Estimates, from a fitted model

For each compound: ML-estimated formation enthalpy [eV/atom]; ML-estimated Youngs modulus [gigapascals]; ML-estimated thermal conductivity k [W/(m K)]; ML-estimated Debye temperature θ_D [K]; ML-estimated highest Γ-point phonon frequency [cm^-1]
Na5Tb4Si4O16F -3.3 130 1.77 489 990
SiPt3 -0.59 180 5.4 253 360
Co3Ge -0.13 180 25.4 391 270
AlHf2Ta [Pm-3m] -0.25 150 17.8 244 260
GdCo0.99Ni0.01O2.968 -2.6 230 5.2 459 660
ZrNiF6 -3.3 50 2.98 336 650
Sm6Ge7Mg3Hf -0.8 130 3.87 317 270
Yb2SI2O9 -2.0 73 2.02 260 1000
CdH8F2O4 -1.3 33 1.66 330 3300
Bi2Zn3 -0.02 40 1.81 158 180
ReKSe4 -0.55 20 1.34 139 310
Pt5Mo6Zn2 -0.30 260 19.6 342 270
CrGe2 -0.04 210 3.87 467 270
Ba2Si2P4H2O17 -2.8 110 1.81 483 1800
FeGeTe4Ag2 -0.11 38 0.89 163 230
Nd3CI5 -1.4 32 0.84 148 370
YbAgRb2F6 -3.2 53 1.45 244 480
Co7.1Mo5.9 -0.05 250 13.9 411 330
LuNaRb2Br6 -2.1 22 0.63 146 200
SnAgN 0.25 79 3.28 222 640
Ag6In4S9 -0.45 45 0.57 201 330
BaCa4O5 -3.2 160 4.69 506 420
Y10S19 -2.1 100 2.50 341 400
MgEr2KAs2P -1.2 80 1.85 261 310